Rough figures, taken from calculations and perturbed at random.

For the junction between Al0.5625Ga0.4375As0.0625Sb0.9375 and In0.0625Al0.875Ga0.0625As0.1875Sb0.8125, strained to GaSb (110), approximate HSE06 + spin-orbit coupling gives the VBM of the first layer relative to the second layer as about 0.09 eV.
Property: VBM of the first layer relative to the second layer; system: the junction between CdS and CdS1−xTex (x = 0.25), strained to InP (001); approximate HSE06 + spin-orbit coupling value: -0.4 eV.
For the junction between ZnS0.25Se0.5Te0.25 and Hg0.3125Zn0.375Mg0.3125S0.6875Se0.3125, strained to GaAs (001), the VBM of the first layer relative to the second layer expected from approximate HSE06 + spin-orbit coupling is 0.82 eV.
Q: What is the approximate HSE06 + spin-orbit coupling VBM of the first layer relative to the second layer for the junction between Si1−xGex (x = 0.40625) and Si1−xGex (x = 0.25), strained to Si (001)? A: 0.4 eV.
Modelling the junction between InAs1−xSbx (x = 0.125) and AlxGa1−xSb (x = 0.125), strained to InAs (110) with approximate HSE06 + spin-orbit coupling, one finds that the VBM of the first layer relative to the second layer is -0.25 eV.
For the VBM of the first layer relative to the second layer of AlP0.1875Sb0.8125/InAs on InAs(001), approximate HSE06 + spin-orbit coupling yields about 0.06 eV.
Estimated VBM of the first layer relative to the second layer for the junction between GaAs1−xPx (x = 0.875) and Al0.125Ga0.875As0.625P0.375, strained to GaAs0.125P0.875 (001) (approximate HSE06 + spin-orbit coupling): -0.4 eV.
If approximate HSE06 + spin-orbit coupling is used for Cd0.125Mg0.875S/GaAs on GaAs(110), the resulting VBM of the first layer relative to the second layer is -2.3 eV.
